Approximate values from a learned model for materials that may not exist (not calculations)

Task: estimate the ML-r2SCAN with HSE06 band edges result for CdTe (110) with a V3Rh overlayer (remark: this method failed a lab check).
Answer: electron barrier -0.04 eV

Task: estimate the ML-r2SCAN with HSE06 band edges result for Ge (100) with a Rh3Se8 overlayer (remark: this method failed a lab check).
Answer: electron barrier 0.46 eV

Q: What does ML-r2SCAN with HSE06 band edges give for GaAs (100) with a HfNi2Ga overlayer (remark: this method failed a lab check)?
A: The electron barrier is 0.52 eV.

Task: estimate the ML-r2SCAN with HSE06 band edges result for CaSi on GaN(000-1) (remark: this method failed a lab check).
Answer: electron barrier 1.20 eV

Q: What does ML-r2SCAN with HSE06 band edges give for AlGaN2 (0001) with a ZrIr3 overlayer (remark: this method failed a lab check)?
A: The electron barrier is 2.00 eV.

Q: What does ML-r2SCAN with HSE06 band edges give for LaNi3 on Si(001), with segregated Ga (remark: this method failed a lab check)?
A: The electron barrier is 0.37 eV.

Task: estimate the ML-r2SCAN with HSE06 band edges result for ZnO (000-1) with a TaPt3 overlayer (remark: this method failed a lab check).
Answer: electron barrier 0.57 eV

Q: What does ML-r2SCAN with HSE06 band edges give for BeCu on AlN(10-10) (remark: this method failed a lab check)?
A: The electron barrier is 2.82 eV.

Task: estimate the ML-r2SCAN with HSE06 band edges result for ZrRu2 on SiGe(001) (remark: this method failed a lab check).
Answer: electron barrier 0.55 eV

Task: estimate the ML-r2SCAN with HSE06 band edges result for 6H-SiC (0001) with a ScAg overlayer (remark: this method failed a lab check).
Answer: electron barrier 1.16 eV

Task: estimate the ML-r2SCAN with HSE06 band edges result for diamond (100) with a ZrMo2 overlayer (remark: this method failed a lab check).
Answer: electron barrier 3.99 eV

Q: What does ML-r2SCAN with HSE06 band edges give for 4H-SiC (0001) with a La3Se4 overlayer (remark: this method failed a lab check)?
A: The electron barrier is 0.68 eV.

Q: What does ML-r2SCAN with HSE06 band edges give for β-Ga2O3 (100) with a Ti3Pt5 overlayer (remark: this method failed a lab check)?
A: The electron barrier is 0.37 eV.

Q: What does ML-r2SCAN with HSE06 band edges give for ZnO (10-10) with an YPd3 overlayer (remark: this method failed a lab check)?
A: The electron barrier is -0.24 eV.

Task: estimate the ML-r2SCAN with HSE06 band edges result for YRh5 on AlGaN2(000-1) (remark: this method failed a lab check).
Answer: electron barrier 1.69 eV

Task: estimate the ML-r2SCAN with HSE06 band edges result for AlGaN2 (000-1) with an α-FeSi2 overlayer (remark: this method failed a lab check).
Answer: electron barrier 0.42 eV